Estimates for ideal, clean interfaces

Formula & Functional & Remark & Work of separation [J/m²] \\
\hline
Pbam Pb3O4(100) with a P-3m1 SnSe2(0001) overlayer & ML-r2SCAN+rVV10 & - & 0.2 \\
Cmcm ZrGe2(010) with a Pnma NiSi(111) overlayer & ML-r2SCAN+rVV10 & - & 3.2 \\
F-43m SiC(100) with a R-3m HgIn(10-14) overlayer & ML-r2SCAN+rVV10 & this method failed a lab check: work of separation & 2.9 \\
BaO-terminated BaTiO3(001) (cubic perovskite structure)/Pt3Sn(111) interface & ML-r2SCAN+rVV10 & this method failed a lab check: a work of adhesion's change between two substrates & 0.9 \\
Pm-3m LaMg(110) with a Pnma NiGe(101) overlayer & ML-r2SCAN+rVV10 & - & 2.7 \\
Im-3m Li(110) with an I41md NbP(103) overlayer & ML-r2SCAN+rVV10 & - & 2.3 \\
Al-terminated Ti2AlC(0001) (211 MAX structure)/Y(0001) interface & ML-r2SCAN+rVV10 & this method has passed no lab check, and failed one on pairs that react & 2.7 \\
R-3m CuGaO2(01-12) on I4/mmm Cs2HgO2(001) & ML-r2SCAN+rVV10 & - & 0.4 \\
Pnma ZrPtGe(101) with an I4/mmm TiGa3(112) overlayer & ML-r2SCAN+rVV10 & - & 2.8 \\
Fm-3m Mg2Sn(111) with a P63/mmc Mg(10-10) overlayer & ML-r2SCAN+rVV10 & this method failed a lab check: work of separation & 0.9 \\
SiO2(111) (α-cristobalite structure)/La(111) interface & ML-r2SCAN+rVV10 & this method failed a lab check: a work of adhesion's change between two substrates & 1.8 \\
Fm-3m YP(100) on Pnma CaZrO3(010) & ML-r2SCAN+rVV10 & this method failed a lab check: work of separation & 1.9 \\